ML-r²SCAN gives Ba₆U₃Nb₁₀V₃Ge₆S₁₉ [Pmm2] a plasma frequency of 1.40 eV.

ML-r²SCAN gives Sr2Pd6As [Fm-3m] a plasma frequency of 3.43 eV.

ML-r²SCAN, from the Fermi surface predicts that TaRuSi [Fdd2] has a mean plasma frequency of 2.11 eV.

ML-r²SCAN gives Ca₃Mg₇Ga₂Sn₂Pt [R-3] a plasma frequency of 2.59 eV.

ML-r²SCAN predicts that Ba2ScPd9 [R-3m] has a plasma frequency of 2.54 eV.

ML-r²SCAN predicts that Ti₈HfN₃ [P4/mmm] has a plasma frequency of 3.21 eV.

ML-r²SCAN gives Ba3Mg2Ga7NiRh4 [Cmcm] a plasma frequency of 2.86 eV.

ML-r²SCAN predicts that MgCo₃B₂ [P6₄22] has a plasma frequency of 1.75 eV.

ML-r²SCAN predicts that Sr₃Mg₃ScS₈ [R-3m] has a plasma frequency of 1.47 eV.

ML-r²SCAN gives La₂Pd₃AuGe₄ [P-4m2] a plasma frequency of 4.76 eV.

ML-r²SCAN gives PtSe [R3m] a plasma frequency of 3.73 eV.

ML-r²SCAN gives Pr15Mn3Tl9NiPd4 [P3m1] a plasma frequency of 1.54 eV.

ML-r²SCAN predicts that ScZr₂Sb [Cmcm] has a plasma frequency of 2.56 eV.

ML-r²SCAN predicts that MgTaCoGa [F-43m] has a plasma frequency of 3.25 eV.

ML-r²SCAN gives Ba₅Al₃V₂GaAg₁₂Rh₅ [C2] a plasma frequency of 2.06 eV.

ML-r²SCAN predicts that Er4Co13C4 [Cmmm] has a plasma frequency of 1.71 eV.

ML-r²SCAN gives Sr₃Pd₄ [Cmcm] a plasma frequency of 2.40 eV.

ML-r²SCAN gives Ti₈Ag₃Pd₁₂Pb₉ [C2] a plasma frequency of 1.70 eV.

ML-r²SCAN predicts that La4ZnSiBiB [P1] has a plasma frequency of 1.24 eV.

ML-r²SCAN gives La11ZnRu2Pt4 [R3m] a plasma frequency of 1.71 eV.

ML-r²SCAN gives Ho₈CoGa₃ [P6₃mc] a plasma frequency of 0.74 eV.

ML-r²SCAN predicts that Hf3ZrBN3 [R3m] has a plasma frequency of 5.26 eV.

ML-r²SCAN gives Rh2MnAl [P-62m] a plasma frequency of 3.32 eV.

ML-r²SCAN gives YSb₄Pd₈PtAu₃ [C2/m] a plasma frequency of 3.76 eV.

ML-r²SCAN gives U₂Ni₉Al [P3₁21] a plasma frequency of 1.71 eV.

ML-r²SCAN predicts that MoRh₂Al [Amm2] has a plasma frequency of 4.30 eV.

ML-r²SCAN predicts that Pt₅MgSi [P4/mmm] has a plasma frequency of 5.42 eV.

ML-r²SCAN gives Tm3Sc3Al4 [I4/mmm] a plasma frequency of 2.11 eV.

ML-r²SCAN predicts that Ho₆Fe₂Bi [Immm] has a plasma frequency of 1.59 eV.

ML-r²SCAN predicts that Sr2ZnTl2Sn [Cm] has a plasma frequency of 1.84 eV.

ML-r²SCAN gives RbEu12ZnCrW [P-6m2] a plasma frequency of 1.22 eV.

ML-r²SCAN predicts that GdRu₂SiAu [Cmcm] has a plasma frequency of 3.17 eV.